Estimates for ideal, clean interfaces

- Sm2O2Te(101) covered by ScPO4(100): ML-r²SCAN+rVV10 work of separation 0.9 J/m²